# Surrogate-model predictions for materials that may not exist

ML-r2SCAN, quasi-harmonic to first order predicts that Al₂Co₃Ni₃ in R-3m has a mean linear thermal expansion at 300 K by r2SCAN of 10.8 10⁻⁶/K.
an ML model of a learned potential gives amorphous As77Sr23 oxide a density of 3.87 g/cm³.
ML-DFT (r2SCAN) gives SnF₃ in Fd-3m a static dielectric constant of 11.0.
ML-DFT (r2SCAN) predicts that YInGa₂S₆ in C2/c (at T = 300 K) has an isotopically pure lattice thermal conductivity of 2.11 W/(m K).
ML-DFT (r2SCAN) gives Bi₂Pt₆P₃ in I4₁/amd an estimated band gap of 0.00 eV.
ML-r2SCAN+rVV10 with HSE06 band edges gives monolayer phosphorene on Co(0001) (remark: this method failed a lab check) an electron barrier of 0.57 eV.
ML-DFT (r2SCAN) gives Cs₂HF in R-3m a static dielectric constant of 8.0.
ML-DFT (r2SCAN) gives K₂SiTe₅ in I4/mcm a mean electron effective mass of 0.35 electron masses.
ML-DFT (r2SCAN) predicts that the a-SiO₂/a-HfO₂ interface with Sr–Al oxide interlayer (cation ratio 75:25) (remark: a learned potential made the glass; this method failed a lab check; the HfO2 is largely crystalline) has a threshold shift of -0.889 V.
ML-hybrid DFT (HSE06) gives Be₂GaGe₂N₅ in C222₁ an estimated band gap of 4.29 eV.
ML-RPBE predicts that Hf₃Pd₄As₄(14-1) surface in Pm has an adsorption energy of N by RPBE of -0.32 eV.
ML-DFT (r2SCAN) gives Mg₂Tc₂BrClO₈ in I-4 a formation energy of -1.85 eV per atom.
ML-r2SCAN+rVV10 gives In(101) on Ti-ended TiB2(0001) (aluminium diboride structure) (remark: this method failed a lab check) a work of separation of 3.25 J/m².
ML-DFT (r2SCAN) predicts that CuMo₈ in I4/mmm has a formation energy of 0.10 eV per atom.
ML-DFT (r2SCAN) gives NaSrGaSe₃ in Pnma a hole mass of 1.11 m_e.
ML-r2SCAN+rVV10 predicts that double-layer VAgAs₂Se₆ (remark: this method failed a lab check) has a work of separation of 0.306 J/m².